{"compound": "Pt6Ga2Ge", "space_group": "C2/m", "method": "ML-r2SCAN", "DOS at EF [per eV per atom]": 0.32}
{"compound": "ScHf4C5", "space_group": "R-3m", "method": "ML-r2SCAN", "DOS at EF [per eV per atom]": 0.23}
{"compound": "Ba2Ru2SiSb4", "space_group": "Pm", "method": "ML-r2SCAN", "DOS at EF [per eV per atom]": 0.42}
{"compound": "NbIn7Ag2Sn2", "space_group": "Cmcm", "method": "ML-r2SCAN", "DOS at EF [per eV per atom]": 0.42}
{"compound": "Ra6ZnSn5", "space_group": "Immm", "method": "ML-r2SCAN", "DOS at EF [per eV per atom]": 0.33}
{"compound": "BaPtAl2", "space_group": "R-3m", "method": "ML-r2SCAN", "DOS at EF [per eV per atom]": 0.54}
{"compound": "Pr2YBe2Nb12In2", "space_group": "P-6m2", "method": "ML-r2SCAN", "DOS at EF [per eV per atom]": 1.1}
{"compound": "Pd2Pt5B2", "space_group": "P-1", "method": "ML-PBEsol", "DOS at EF [per eV per atom]": 0.51}
{"compound": "Y8CAl6", "space_group": "Fm-3m", "method": "ML-r2SCAN", "DOS at EF [per eV per atom]": 0.50}
{"compound": "NiGaSc", "space_group": "F-43m", "method": "ML-r2SCAN+rVV10", "DOS at EF [per eV per atom]": 0.7}
{"compound": "Zr2Au4Rh3", "space_group": "Cmce", "method": "ML-r2SCAN", "DOS at EF [per eV per atom]": 0.44}
{"compound": "LiMgNiAgGa2", "space_group": "P3m1", "method": "ML-r2SCAN", "DOS at EF [per eV per atom]": 0.31}